Estimated by a model fitted to DFT

With ML-predicted r2SCAN, we obtain for interstitial selenium diffusion in Al2O3 (R-3c) (corundum, charge -2) a kinetic barrier to long-range diffusion of 2.19 eV.
With ML-predicted HSE06, we obtain for diffusing Sb interstitials [-1] in zinc-blende ZnSe a migration barrier of 0.78 eV.
Calculations on Ru hopping via vacancies in SiC (F-43m) (3C, on C's site, paired with a vacancy of C, charge 0) with ML-estimated HSE06 yield a migration energy of 5.41 eV.
With ML-estimated HSE06, we obtain for diffusing Ti interstitials carrying total charge +3 in wurtzite AlN a rate-limiting migration barrier of 2.09 eV.
With ML-estimated HSE06, we obtain for the -4 state of Ba_Ga bound to a nearest-neighbour Ga vacancy in wurtzite GaN a migration barrier of 2.72 eV.
With surrogate r2SCAN, we obtain for Au in interstitial configuration in the 0 charge state in orthorhombic Si2N2O a migration barrier of 0.54 eV.
With ML-predicted r2SCAN, we obtain for the -1 state of H in interstitial configuration in ZnO (P63mc) (wurtzite) a diffusion barrier of 1.13 eV.
With estimated r2SCAN, we obtain for Si-site Pd with an adjacent Si vacancy with charge -1 in Si (Fd-3m) (diamond-cubic) a diffusion barrier of 1.22 eV.